| formula | space group | case | functional | remark | result |
|---|---|---|---|---|---|
| junction between InxAl1−xAs (x = 0.875) and In0.6875Al0.3125As0.375Sb0.625, pseudomorphic on GaSb(001) | - | - | ML-HSE06 with spin–orbit coupling | this method failed a lab check | CBO (In0.6875Al0.3125As0.375Sb0.625 relative to In0.875Al0.125As) 0.58 eV |
| orthorhombic AsSbSnZn | I212121 | (100) surface plane | an ML model of the study of adsorption in HSE06+D4 (starting from r2SCAN's structures) | - | energy change on oxygen adsorption using the HSE06 hybrid functional with Grimme's D4 dispersion 0.63 eV |
| junction between Hg0.3125Cd0.125Mg0.5625S0.4375Se0.5625 and GaAs1−xSbx (x = 0.625), pseudomorphic on InP(001) | - | - | ML-HSE06 with spin–orbit coupling | this method failed a lab check | VBO (Hg0.3125Cd0.125Mg0.5625S0.4375Se0.5625 relative to GaAs0.375Sb0.625) -1.68 eV |
| R-3 CaSnO3(01-12) on Pna21 MgSiN2(100) | - | - | ML-r2SCAN+rVV10 with HSE06 band edges | - | VBO (CaSnO3 relative to MgSiN2) -1.67 eV |
| triclinic AlO6TaTe | P-1 | - | ML-r²SCAN | - | high-frequency dielectric constant 4.34 |
| B5O3N3 | Cc | - | ML-r2SCANh | - | static dielectric constant κ 4.41 |
| orthorhombic AgIn2Si3 | Fmmm | (111) surface plane | ML-r²SCAN | - | work function Φ 4.28 eV |
| TiGaMo | C2/m | (20-1) surface | ML-RPBE | - | RPBE adsorption energy of H -0.57 eV |